Estimates, from a fitted model

For each compound: ML-estimated optical dielectric constant; ML-estimated average atomic volume [Å³]; ML-estimated band gap [eV]
Ba2ZrAu4O10 5.00 15.08 2.10
KGdV4O12 3.87 14.82 2.62
NaMg4Sb3 9.7 28.0 0.93
BeSiSb0.2P1.8 (#122) 8.9 17.16 1.82
Mg2W3O8 5.3 10.94 1.66
Ga0.95Al0.05Br3 3.38 33.2 4.28
GaNaS2 4.25 22.3 3.55
LiNbGeO4.3S0.7 4.17 13.59 2.87